NaTaO3(120) (orthorhombic perovskite type) with a NiAl(110) overlayer | ML-r²SCAN+rVV10 with HSE06 band edges | n-type SBH 0.03 eV
SrPt2Cd2 (C2/m) | ML-r2SCAN | compression modulus 77 GPa
zinc-blende beryllium telluride, Be/Te site exchange, charge: 0 | ML-r2SCAN | defect formation energy E_form of a closely spaced antisite pair 9.23 eV
RbNaNpF6 (P-31c, #163) | ML-HSE06 | clamped-ion dielectric permittivity ε(∞) 1.95
schafarzikite (FeSb2O4), neutral oxygen-site vacancy, oxygen chemical potential at its upper limit | ML-r²SCAN+U | formation energy 3.95 eV
single-layer ZrS2 supported on Bi(0001) | ML-r²SCAN+rVV10 with HSE06 band edges (remark: this method failed a lab check) | n-type SBH 0.25 eV
SiGe(110)/YSb interface | ML-r²SCAN with HSE06 band edges (remark: this method failed a lab check) | n-type SBH 0.70 eV
Hf22.6La12.1Si3O47.9N14.3 glass | ML-r²SCAN+rVV10 (remark: a learned potential made the glass) | formation energy per atom (E_form) -3.21 eV per atom
Rb4TlBr6 (P4/mnc, #128) | ML-r²SCAN+rVV10 | predicted VBM–CBM gap 0.06 eV
Mo3TeO7 (Pmm2, #25) | ML-r2SCAN | plasma energy 2.51 eV
BaBeS2 (I4/mcm, #140) | ML-PBEsol | compression modulus 54 GPa
AuGaSb2 (I-42d, #122) | ML-r²SCAN+rVV10 | plasma energy 2.65 eV